Estimates from a network trained on simulations for real and hypothetical materials (not simulated directly).

[an ML model of the study of adsorption in HSE06 (starting from r²SCAN's structures)] Sr3Mg14PPt8 (Cm), (11-2) surface: OH adsorption energy (HSE06) = -1.73 eV
[ML-DFT-r2SCAN] a-P₆Se₆₀Te₃₄ (remark: a learned potential made the glass): total dielectric constant (electronic + ionic) = 19.6